A fitted model's guesses for known or invented materials.

- Al2MgC2 [P-3m1, no. 164], Si(Al) center: ML-DD-RSH-CAM (remark: further charges may be stable) transition level above valence band (+1/0) 2.65 eV
- CoCsAsO4 [I-4, no. 82], V(O) center: ML-DD-RSH-CAM (remark: further charges may be stable) transition level above valence band (+1/0) 2.87 eV